Estimates, from a fitted model

For each compound: ML-estimated formation enthalpy [eV per atom]; ML-estimated melting temperature T_m [K]; ML-estimated modulus of compression [GPa]; ML-estimated atomic volume [Å³/atom]
cubic Zr₂Te (Fd3̄m): -0.80 2156 100 23
ZrFe₂CoO₆: -2.21 1757 174 10.9
MgZn6Te3Se4: -0.82 1467 57 25
CsAuCl₄: -1.09 558 12.1 31
BiSeCl: -0.67 804 30.0 27
Si₂Ru: -0.50 1839 199 13.8
LiAlHg₂Cl₈: -1.34 511 15.3 27
Zr3SnO8: -3.34 2316 192 11.5
TcEu₃O₈: -2.85 1784 138 13.3
CaSe₀.₀₀₈O₀.₉₉₂: -3.30 3038 112 14.0
Ta₃Os: -0.33 2971 268 16.9
Hg₇.₅P₄F₀.₀₄Cl₅.₉₆: -0.53 601 33.1 24
Rb₂PdBr₄: -1.41 738 12.1 37
Hf₃Sb₄: -0.65 1828 93 23
HfZnO3: -3.00 2043 184 11.4
VCo₂Pb: 0.06 1368 164 14.0
BaCoICl₃: -1.76 817 21.9 29
Au3W: 0.27 1497 197 16.4
GePt3: -0.40 1450 229 14.8
Nd0.61Zr0.39: -0.08 1293 45.0 30
Mg₂O: -1.95 1699 85 12.9
Sn0.942Ga0.0117Y0.0273Te: -0.33 1009 37.5 32
SrWO₃: -2.58 2102 192 12.7
SrHN: -0.76 1041 51 14.5
orthorhombic SeF₆ (Pnma): -1.62 157 7.1 14.8
K₆Zn₂Pd₅F₂₄: -2.24 875 41.6 15.2
MnBi0.06Sb1.94Se4: -0.43 899 29.3 26
Si₃Bi: 0.09 895 63 23
Pr₂OGe₃: -1.48 1522 90 21
Lu4C3: -0.61 2297 110 16.7
Pt₄Se: -0.01 1361 199 15.9
Te₆Cl₄O₂: -0.59 584 19.9 27